Rough figures, taken from calculations and perturbed at random.

Checked the approximate r2SCAN grain boundary segregation energy per defect for a Σ5(310) Mo GB with S_Mo at the loose site in a cell enlarged by a factor of 2 and got about -1.59 eV.
For the Hᵢ-Hᵢ associate in zircon (ZrSiO₄), approximate HSE06 gives the binding energy of the complex (positive if bound) for neutral defects as about 3.99 eV.
System: Al on La's site next to interstitial H in hexagonal La2O3 (P-3m1); functional: approximate HSE06; binding energy of the complex (positive if bound) for Fermi level at the host's own trapped hole's level: about 0.4 eV.
If approximate HSE06 is used for the S_{O}-Sn_{Si} associate in α-quartz SiO₂ (#154) (remark: the host may rearrange around S_O–Sn_Si(-1)), the resulting acceptor level (0/−1) above Ev is about 6.3 eV.
As for As on Ga's site next to a vacancy of Ga in zinc-blende GaAs (F-43m) (remark: As_Ga–v_Ga can rearrange into a lower defect), the double acceptor level (−1/−2) below Ec with approximate HSE06 comes out at 0.62 eV.
The table lists the approximate HSE06 binding energy of the complex (positive if bound) for neutral defects for Ca on Hf's site next to Si on Hf's site in monoclinic HfO2 (P21/c) (remark: the host may rearrange around Ca_Hf–Si_Hf(0); the host may rearrange around Ca_Hf(0)) as 1.35 eV.
Q: What is the approximate HSE06 donor level (+1/0) above Ev for the Hf_{Si}-Mg_{Si} associate in β-Si₃N₄ (#176) (remark: the host may rearrange around Hf_Si–Mg_Si(+1))? A: about 0.92 eV.
